Output of a DFT surrogate for real and hypothetical materials (not calculations)

- Ba₀.₅Sr₀.₅Hf₀.₅Ti₀.₅O₃/CaHfO₃ on K₀.₅Ag₀.₅NbO₃(001): an ML model of a dielectric-dependent hybrid with spin–orbit coupling (remark: this method failed a lab check) band offset CBM(second layer) − CBM(first layer) 2.01 eV